Si15C12N4 (I-43m), C and N on each other's sites, charge: 0 | ML-DFT-r2SCAN | total energy change on exchanging the positions of two nearby atoms 0.28 eV
Si$_3$Ta$_5$ (P6$_3$/mmc, no. 194), one silicon and one tantalum atom with their lattice sites swapped, charge: 0 | ML-DFT-r2SCAN | total energy change on exchanging the positions of two nearby atoms 3.94 eV
Cs2MgSnS4 (I-4), Cs and Sn on each other's sites, charge: 0 | ML-r²SCAN+rVV10 | total energy change on exchanging the positions of two nearby atoms 3.88 eV
B$_6$Mn$_{20}$Y$_3$ (Fm$\bar{3}$m, no. 225), one manganese and one yttrium atom with their lattice sites swapped, charge: 0 | ML-DFT-r2SCAN | total energy change on exchanging the positions of two nearby atoms 1.16 eV
MgPPt$_5$ (Fmm2, no. 42), one magnesium and one platinum atom with their lattice sites swapped, charge: 0 | ML-DFT-r2SCAN | total energy change on exchanging the positions of two nearby atoms 1.50 eV
Mo3Rh2W3S12 (P4/mmm), W and Rh on each other's sites, charge: 0 | ML-DFT-r2SCAN | total energy change on exchanging the positions of two nearby atoms 2.29 eV
YMgAl4 (P-3m1), Mg and Al on each other's sites, charge: 0 | ML-DFT-r2SCAN | total energy change on exchanging the positions of two nearby atoms 0.58 eV
Nb4Rh (R-3m), Rh and Nb on each other's sites, charge: 0 | ML-DFT-r2SCAN | total energy change on exchanging the positions of two nearby atoms 0.71 eV
B$_{12}$Ge$_4$Mn$_5$V$_4$ (P2/m, no. 10), one manganese and one vanadium atom with their lattice sites swapped, charge: 0 | ML-DFT-r2SCAN | total energy change on exchanging the positions of two nearby atoms 0.77 eV
BiNiTe (Pmn2$_1$, no. 31), one tellurium and one nickel atom with their lattice sites swapped, charge: 0 | ML-DFT-r2SCAN | total energy change on exchanging the positions of two nearby atoms 2.94 eV
CdCu$_2$In$_2$Se$_5$ (Cm, no. 8), one copper and one cadmium atom with their lattice sites swapped, charge: 0 | ML-DFT-r2SCAN | total energy change on exchanging the positions of two nearby atoms 0.02 eV
AlBa$_2$NbO$_6$ (Fm$\bar{3}$m, no. 225), one aluminum and one niobium atom with their lattice sites swapped, charge: 0 | ML-DFT-r2SCAN | total energy change on exchanging the positions of two nearby atoms 1.23 eV